These calculated values have been blurred a little, so none is exact.

The table lists the approximate r2SCAN+rVV10 with HSE06 band edges p-SBH for BaMgF4(010) contacted by InTe(100) (remark: this method failed a lab check: a barrier's change between two metals on one substrate) as 5.78 eV.
Approximate r2SCAN meta-GGA puts the (0/−1) defect level above the top of the valence band for the (Hf_Si–Sn_Si) defect complex in quartz (SiO2) (P3_221) (remark: the host may rearrange around Hf_Si–Sn_Si(-1)) at about 4.4 eV.
Evaluating the n-SBH for Hf2Ga on top of BeTe(001) (remark: this method failed its lab check) with approximate r2SCAN with HSE06 band edges gives 1.26 eV.
Within the approximate HSE06 hybrid DFT approximation, the (−1/−2) defect level below the bottom of the conduction band for the (Al_C–H_i) defect complex in C (Fd-3m) takes the value 0.23 eV.
The table lists the approximate r2SCAN meta-GGA formation energy ΔE_f per vacancy for vacancy-assisted diffusion of substitutional Sn on Ni sites in Ni as 2.27 eV.
The metastable (−1/−2) defect level above the top of the valence band for the (Sr_Hf–Ti_Hf) defect complex in baddeleyite-type HfO2, according to approximate r2SCAN meta-GGA, is 0.5 eV.
For a system consisting of the (Al_Si–F_i) defect complex in low quartz (SiO2) (remark: Al_Si–F_i(0) can rearrange into a lower defect; Al_Si–F_i can rearrange into a lower defect; F_i can rearrange into a lower defect), the approximate PBE0 complex binding energy for Al_Si^{×} + F_i^{×} -> (Al_Si–F_i)^{×} (isolated defects minus complex) is 1.58 eV.
For Ni(111) on NaCl(110) (rock salt structure), we find the approximate r2SCAN+rVV10 with HSE06 band edges n-SBH to be 2.6 eV.
For reference, the approximate HSE06 hybrid DFT complex binding energy for neutral pair from neutral constituents (isolated defects minus complex) for the (Al_Mg–H_i) defect complex in MgO is 3.02 eV.
The short answer is that the approximate r2SCAN meta-GGA binding energy of the solute-vacancy pair (positive when bound) for vacancy-assisted diffusion of substitutional Cu on Ti sites in hcp Ti (P6_3/mmc) is about 0.01 eV.
Q: What is the approximate r2SCAN with hybrid band edges valence band offset of GaN with respect to Be0.7Hf0.3O1.3 for the a-Be0.7Hf0.3O1.3/GaN interface (remark: a learned potential made the glass)? A: about 1.6 eV.
The approximate HSE06 hybrid DFT migration energy (E_m) for three-dimensional transport for Br_i migration in wurtzite BeO (P6_3mc, singly negative) is about 2.7 eV.
[approximate HSE06 hybrid DFT] The E_seg (from bulk Ge) for C replacing Ge or Si at the interface between Ge and the Si(001) substrate (1.69 x 10^14 cm^-2) is about -0.46 eV.
For the (v_Ca–v_Ca) defect complex in cubic CaF2 (remark: the host may rearrange around v_Ca–v_Ca(0); the host may rearrange around v_Ca(0)), we find the approximate HSE06 hybrid DFT complex binding energy for neutral pair from neutral constituents (isolated defects minus complex) to be about 1.5 eV.
With approximate r2SCAN meta-GGA, the (0/−1) defect level above the top of the valence band for the (Zr_Sc–v_O) defect complex in cubic Sc2O3 is 4.8 eV.
The approximate LDA (Quantum ESPRESSO, on a learned potential's structure) result for the ΔE_seg per defect of Cu Σ5(210) GB + S_i (site 1, ×2 cell) is about -0.50 eV.
